compound	symmetry	theory	remark	result
SrSnO3/LaAl0.5Y0.5O3 on LaScO3(001)	-	an ML model of a dielectric-dependent hybrid+SOC	this method failed a lab check	electron barrier from the first layer into the second 3.01 eV
tetragonal intermetallic SrTiRu2	P4/mmm	ML-r²SCAN	-	plasma frequency 5.17 eV
amorphous Ti36Si35Y17Sc12 oxide	-	an ML model of a learned potential	-	density 3.66 g/cm³
YPt3 deposited on AlN(10-10)	-	ML-r²SCAN with HSE06 band edges	this method failed a lab check	electron barrier 2.99 eV